Surrogate-model predictions for possibly hypothetical materials.

ML-r2SCAN+rVV10 with HSE06 band edges run on Fm-3m ZrN(100) on P63mc GaN(0001)A (remark: this method failed a lab check) finished: electron barrier = 1.32 eV